# Output of a DFT surrogate for real and hypothetical materials (not first-principles results)

With ML-r2SCAN, we obtain for amorphous Si-Al-La-O (cation ratio Si:Al:La = 78:17:5) (remark: a learned potential made the glass) a ΔEf of -2.98 eV/atom.
Calculations on Y2VB6 (P6/mmm) with ML-r²SCAN, from the Fermi surface yield an average plasma frequency ωp of 3.25 eV.
With ML-HSE06, we obtain for a phosphorus atom occupying a sulfur lattice site (P_S) in mercury(II) sulfide (F-43m) (remark: further charges may be stable) a transition level ε(+/0) measured from the VBM of 0.24 eV.
With ML-r2SCAN, we obtain for Ag3Au5In (C2/m) a K0 of 123 GPa.